Estimates, from a fitted model

Columns: ML-estimated melting point [K]; ML-estimated enthalpy of formation [eV atom⁻¹]
manganese disilicide (MnSi2) = 1500 -0.28
NaPdCl3 = 600 -1.22
Hf12C2N11 = 3500 -1.84
NiAg4F6 = 880 -1.43
Ge3As4O12 = 840 -1.63
FeSiPt = 1400 -0.49
MgIn2 = 670 -0.13
Rh2Mg = 1600 -0.26